Estimates, from a fitted model

# ML-estimated Debye temperature [K]; ML-estimated bulk modulus [GPa]
CaAl0.41Mg0.59Ge | 371 54
LaAg0.9215Ba0.0485B2 | 349 96
CaSiPd | 281 81
ZrBi2O5 | 319 83
Sn2Se | 189 38.6
PtTi6Nb6 | 303 149
Li3CaSmCd2Sb4 | 241 43.9
Te2Bi2O2S3 | 176 44.2
AgMnWO6 | 295 99
LaGa2Ge2 | 273 74
Ba3.8Co10.2As7 | 289 82
ScPtCu4 [F-43m, No. 216] | 310 152
Rb2Zn6GeAs6 | 233 40.9
ZrTiSi [Im-3m, No. 229] | 458 131
Fe4SiP12 | 706 151
V4Co2O | 439 220
NiSiSb | 358 113
PrNiSb | 250 82
HfNbGe | 328 152
LuGa6Sn6 | 235 59
Ba0.92Ni4Bi11.32Ge0.68 | 156 59
CuIr2Te3.94S0.06 [P-3m1] | 160 75
MnIr2N | 303 263
CeCr0.97Mn0.03Sb3 | 214 77